crystal & space group & theory & result \\
\hline
Ca3La2Ir2 & C2/m & ML-DFT (r2SCAN) & density ρ 6.2 g/cc \\
orthorhombic VRb2O3 & Cmcm, orthorhombic & ML-r²SCAN+rVV10 & electron effective mass along [001] 1.1 m_e \\
tetragonal Mn16RhMg7O32 & I-42m, tetragonal & ML-r²SCAN+U & largest local moment 3.7 Bohr magnetons \\
Cs5Y10Tl5Se8S12 & P1 & ML-r²SCAN shifted to the HSE06 gap + spin-orbit coupling & refractive index at 589 nm 2.6 \\